Estimated by a model fitted to DFT

Within ML-predicted r²SCAN+rVV10, the Ce(111)/Ta2Si(101) interface (remark: this method has passed no lab check, and failed one on pairs that react) is found to have a work of separation of 3.21 J/m².
P63/mmc Ti2AlN(0001) on Fd-3m Ti2C(111) was studied in ML-predicted r²SCAN+rVV10, where its work of separation equals 5.54 J/m².
Within ML-predicted r²SCAN+rVV10, rock-salt ThGe(100)/cubic BaSnO3(110) (remark: this method failed a lab check: work of separation) is found to have a work of separation of 2.17 J/m².
Cmcm NiB(010) on P212121 BeO2H2(001) was studied in ML-predicted r²SCAN+rVV10 (remark: this method failed a lab check: work of separation), where its work of separation equals 0.32 J/m².
cubic YZn(111)/orthorhombic Rb2P3(001) was studied in ML-predicted r²SCAN+rVV10 (remark: this method failed a lab check: work of separation), where its work of separation equals 0.8 J/m².
L12-ordered CuAu3(111)/bct In(101) was studied in ML-predicted r²SCAN+rVV10, where its work of separation equals 1.84 J/m².
Fm-3m CdO(100) on C2/c BiVO4(010) was studied in ML-predicted r²SCAN+rVV10, where its work of separation equals 0.75 J/m².
D019 Ti3Al(0001)/cubic Ir(110) was studied in ML-predicted r²SCAN+rVV10, where its work of separation equals 6.19 J/m².
Within ML-predicted r²SCAN+rVV10, cubic HoTe(100)/cubic YN(100) (remark: this method failed a lab check: work of separation) is found to have a work of separation of 0.78 J/m².
cubic ZnSe(110)/orthorhombic K2SO4(100) was studied in ML-predicted r²SCAN+rVV10, where its work of separation equals 0.31 J/m².
Within ML-predicted r²SCAN+rVV10, cubic V3Ge(110)/cubic TmAu(110) is found to have a work of separation of 3.37 J/m².
Within ML-predicted r²SCAN+rVV10, tetragonal MgSiAs2(101)/SnSe(010) [Cmcm] is found to have a work of separation of 0.52 J/m².
B2 NdCd(100)/hexagonal WC(10-11) was studied in ML-predicted r²SCAN+rVV10, where its work of separation equals 3.55 J/m².
cubic ScSb(100)/tetragonal Si3Ge(110) [diamond structure (100)] was studied in ML-predicted r²SCAN+rVV10 (remark: this method failed a lab check: work of separation), where its work of separation equals 1.09 J/m².
Within ML-predicted r²SCAN+rVV10, hexagonal WC(10-11)/rhombohedral NaInS2(10-14) (remark: this method failed a lab check: work of separation) is found to have a work of separation of 2.08 J/m².
Within ML-predicted r²SCAN+rVV10, P63/mmc Mg(10-11) on Pm-3m BaMoO3(111) is found to have a work of separation of 1.62 J/m².